* platinum (Pt) (P6$_{3}$/mmc, #194), Se in dilute solid solution: ML-r2SCAN solution energy relative to the elemental solute 1.17 eV
* La$_{3}$Rh (Pnma, #62): ML-r2SCAN formation energy per atom -0.46 eV atom⁻¹
* Fm-3m Ni(100) deposited on C2/c Ba$_{2}$ZnO$_{3}$(001): ML-r2SCAN+rVV10 with HSE06 band edges (remark: this method failed a lab check) n-type SBH 1.65 eV
* (101)-oriented NaLuP$_{2}$S$_{6}$ surface (P-1, #2), from the bulk band edges: ML-r2SCAN ionization energy 6.13 eV
* Sc$_{2}$TlHS$_{4}$O$_{12}$ (Pm, #6): ML-HSE06 estimated band gap 5.37 eV
* P-3m1 TiSe$_{2}$(0001)/Fm-3m Be$_{2}$C(111) junction: ML-r2SCAN+rVV10 (remark: this method failed a lab check) ideal work of separation (W$_{sep}$) 0.63 J/m2
* Ca3Mg2Cu4Au7 (P4/mmm): ML-r2SCAN intraband plasma frequency 5.42 eV
* (110)-oriented Sc$_{4}$Ir$_{3}$Al$_{16}$ surface (P4/mmm, #123): ML-r2SCAN workfunction 4.10 eV
* MgSnAs2 (I-42d), Zr on As's site, in the growth that favours it most: ML-r2SCAN+rVV10 with HSE06 band edges (remark: further charges may be stable) formation energy with the Fermi level at midgap 3.57 eV
* amorphous B69Si31 oxynitride with 25% N: ML-r2SCAN (remark: a learned potential made the glass) DC dielectric constant 4.07
* Pb2MnBr6 (C2/m): ML-r2SCAN+rVV10 electron effective mass 0.61 m₀
* CaZrN$_{2}$ (Pbca, #61), zirconium-on-nitrogen antisite defect, in the growth that favours it most: ML-r2SCAN with HSE06 band edges (remark: further charges may be stable) formation energy with the Fermi level at midgap 3.53 eV
* V$_{3}$W (Pm-3n, #223), W/V site exchange, charge: 0: ML-r2SCAN close anti-site pair energy 0.28 eV
* amorphous gallium-germanium-silicon-selenium (22 at.% Ga, 10 at.% Ge, 25 at.% Si and 43 at.% Se): ML-r2SCAN+rVV10 (remark: a learned potential made the glass) Young's modulus 50.8 GPa
* Si0.03125Ge0.96875/In0.125Ga0.875As on Si0.5Ge0.5(001): ML-HSE06 with spin–orbit coupling (remark: this method failed a lab check) band offset VBM(first layer) − VBM(second layer) 0.48 eV
* Sc2Ga2S (R-3m), (10-11) surface: ML-r2SCAN specific surface energy 1.03 J/m2
* CdZnS2 (Pna21), (320) surface: ML-r2SCAN+rVV10 ionization energy 6.27 eV
* YCu$_{4}$P$_{2}$ (P4$_{2}$/mnm, #136): ML-r2SCAN resistivity ρ at 300 K 17.9 μΩ cm
* C$_{8}$H$_{6}$O$_{5}$Pb (P2$_{1}$/c, #14): ML-HSE06 clamped-ion dielectric permittivity ε(∞) 3.20
* Na9Nb3Ge2O16 (C2/c): ML-r2SCAN effective hole mass 13.5 m₀
* (10-10)-oriented Rb$_{3}$NbF$_{8}$ surface (P6$_{3}$mc, #186), from the bulk band edges: ML-r2SCAN ionization energy 6.08 eV
* GeOsO$_{4}$ (P2$_{1}$2$_{1}$2, #18): ML-r2SCAN formation energy per atom -1.38 eV atom⁻¹
* Ca$_{4}$YMg$_{14}$CuO$_{20}$ (P2$_{1}$2$_{1}$2$_{1}$, #19): ML-r2SCAN shear modulus μ 104 GPa
* B$_{3}$PbSn$_{5}$ (P4/nmm, #129): ML-r2SCAN shear modulus μ 26.3 GPa
* PdRh$_{3}$Se$_{8}$ (C2/m, #12): ML-r2SCAN+rVV10 shear modulus μ 26.0 GPa
* amorphous Ge34Se28As38: ML-r2SCAN (remark: a learned potential made the glass) DC dielectric constant 16.9
* CsSrAlS$_{3}$ (C2/c, #15): ML-vdW-DF3-opt2 estimated band gap 3.04 eV
* Mo$_{3}$Lu on top of a-Al$_{2}$O$_{3}$: ML-r2SCAN (remark: a learned potential made the glass) ideal work of separation with unrelaxed surfaces 2.92 J/m2
* Fm-3m NaCl(110)/P2$_{1}$/c ZnAs$_{2}$(100) junction: ML-r2SCAN+rVV10 (remark: this method failed a lab check) ideal work of separation (W$_{sep}$) 0.39 J/m2
* (101)-oriented Li$_{2}$TaO$_{3}$ surface (Immm, #71): ML-r2SCAN workfunction 2.16 eV
* VNi (P-6m2, #187): ML-r2SCAN intraband plasma frequency 4.33 eV
* (010)-oriented Ti$_{3}$Sn$_{7}$O$_{20}$ surface (Cmmm, #65), from the bulk band edges: ML-HSE06 ionization energy 8.70 eV